Calculated results with some random noise added

Compound & Space group & Case & Method & Remark & Result \\
\hline
θ-Al2O3 & - & N_O-Si_Al complex & approximate HSE06 & - & transition level below conduction band (+1/0) 4.66 eV \\
monoclinic HfO2 & - & single C atom replacing O and F on the O sublattice on neighbouring sites & approximate HSE06 & - & transition level above valence band (+2/-1) 2.97 eV \\
wurtzite GaN & P63mc & beryllium at a gallium site paired with calcium at a gallium site & approximate HSE06 & the host may rearrange around Be_Ga–Ca_Ga(+1) & transition level above valence band (+1/0) 0.33 eV \\